Properties predicted by machine learning for possibly hypothetical materials (not calculations)

amorphous SiYTaOx (Si:Y:Ta = 88:7:5) by ML-hybrid DFT (HSE06) (remark: a learned potential made the glass) => predicted band gap including tail states 5.9 eV
Ga10H9BrCuNS (space group P-1) by ML-r²SCAN+rVV10 => electron band mass 0.5 m0
rhombohedral In8Ti3SbTe4 (space group R-3m) by ML-r²SCAN+rVV10 => bulk modulus B 52 GPa
ZnSe(001) contacted by CoSn2 by ML-r²SCAN with HSE06 band edges (remark: this method failed a lab check) => ΦBn 1.1 eV